# Predictions of a model fitted to DFT

ML-r2SCAN and r2SCAN+rVV10 run on CsSnBr3 [R3m] finished: static dielectric constant = 16.0
ML-r2SCAN and HSE06 run on NaO2 (sodium superoxide) [Pnnm] finished: static dielectric constant = 4.40